Estimates from a network trained on simulations for possibly hypothetical materials (not calculations).

W on H-terminated diamond(110) by ML-r²SCAN with HSE06 band edges (remark: this method failed a lab check) -> electron barrier 4.87 eV
c-BN(110) contacted by NbPtSi by ML-r²SCAN with HSE06 band edges (remark: this method failed a lab check) -> electron barrier 2.98 eV
Si(001) contacted by Lu5Si3, with segregated Te by ML-r²SCAN with HSE06 band edges (remark: this method failed a lab check) -> electron barrier 0.21 eV
Sn on AlN(0001) by ML-r²SCAN with HSE06 band edges (remark: this method failed a lab check) -> electron barrier 2.10 eV
RuGa on Ge(111) by ML-r²SCAN with HSE06 band edges (remark: this method failed a lab check) -> electron barrier 0.68 eV
H-terminated diamond(001) contacted by Yb by ML-r²SCAN with HSE06 band edges (remark: this method failed a lab check) -> electron barrier 3.64 eV
GaN(0001) contacted by Rh2Sb by ML-r²SCAN with HSE06 band edges (remark: this method failed a lab check) -> electron barrier 0.74 eV
LaZn5 on AlN(000-1) by ML-r²SCAN with HSE06 band edges (remark: this method failed a lab check) -> electron barrier 2.91 eV
RuAl on Ge(001) by ML-r²SCAN with HSE06 band edges (remark: this method failed a lab check) -> electron barrier 0.65 eV
Ga2AsSb(001) contacted by W5Si3 by ML-r²SCAN with HSE06 band edges (remark: this method failed a lab check) -> electron barrier 0.16 eV
CdZnTe2(110) contacted by CuAl2 by ML-r²SCAN with HSE06 band edges (remark: this method failed a lab check) -> electron barrier 0.52 eV
SiGe(110) contacted by NbCrN by ML-r²SCAN with HSE06 band edges (remark: this method failed a lab check) -> electron barrier 0.65 eV
Si(110) contacted by CoZn13, with segregated Er by ML-r²SCAN with HSE06 band edges (remark: this method failed a lab check; 4f levels left out) -> electron barrier 0.41 eV
AlN(10-10) contacted by ScIr by ML-r²SCAN with HSE06 band edges (remark: this method failed a lab check) -> electron barrier 2.49 eV
CdSe(000-1) contacted by PdSi by ML-r²SCAN with HSE06 band edges (remark: this method failed a lab check) -> electron barrier 0.10 eV
ZrNi2Ga on Si(001), with segregated Mg by ML-r²SCAN with HSE06 band edges (remark: this method failed a lab check) -> electron barrier 0.35 eV
ZnS(001) contacted by NbAl3 by ML-r²SCAN with HSE06 band edges (remark: this method failed a lab check) -> electron barrier 0.91 eV
Si(111) contacted by W2B, with segregated In by ML-r²SCAN with HSE06 band edges (remark: this method failed a lab check) -> electron barrier 0.52 eV
3C-SiC(110) contacted by ZrZn2 by ML-r²SCAN with HSE06 band edges (remark: this method failed a lab check) -> electron barrier 0.52 eV
AlGaN2(0001) contacted by IrSi by ML-r²SCAN with HSE06 band edges (remark: this method failed a lab check) -> electron barrier 1.75 eV
diamond(110) contacted by Pt3Pb by ML-r²SCAN with HSE06 band edges (remark: this method failed a lab check) -> electron barrier 3.98 eV
GaN(0001) contacted by SrGe by ML-r²SCAN with HSE06 band edges (remark: this method failed a lab check) -> electron barrier 0.41 eV
AlGaN2(0001) contacted by Nb3Ge by ML-r²SCAN with HSE06 band edges (remark: this method failed a lab check) -> electron barrier 1.28 eV
H-terminated diamond(111) contacted by CaAg by ML-r²SCAN with HSE06 band edges (remark: this method failed a lab check) -> electron barrier 3.54 eV
Si(001) contacted by Co2Si, with segregated Sr by ML-r²SCAN with HSE06 band edges (remark: this method failed a lab check) -> electron barrier 0.35 eV
AlGaN2(10-10) contacted by NbSi2 by ML-r²SCAN with HSE06 band edges (remark: this method failed a lab check) -> electron barrier 1.43 eV
c-BN(001) contacted by NiAs2 by ML-r²SCAN with HSE06 band edges (remark: this method failed a lab check) -> electron barrier 3.11 eV
ZnO(10-10) contacted by Ti3Pt5 by ML-r²SCAN with HSE06 band edges (remark: this method failed a lab check) -> electron barrier -0.21 eV
ZnSe(001) contacted by ZrMo2 by ML-r²SCAN with HSE06 band edges (remark: this method failed a lab check) -> electron barrier 1.01 eV
AuGa on c-BN(110) by ML-r²SCAN with HSE06 band edges (remark: this method failed a lab check) -> electron barrier 2.33 eV
Si(111) contacted by TiTe, with segregated Be by ML-r²SCAN with HSE06 band edges (remark: this method failed a lab check) -> electron barrier 0.39 eV
SiGe(001) contacted by Cr3Ge by ML-r²SCAN with HSE06 band edges (remark: this method failed a lab check) -> electron barrier 0.69 eV